Pd(111) bonded to baryte-structured BaSO4(001)
functional: ML-r2SCAN+rVV10
remark: this method failed a lab check
work of separation: 0.59 J/m2

Al4CaOsSi2 [P4/mmm], (0 0 1) surface
functional: ML-DFT-r2SCAN
electron work function: 3.04 eV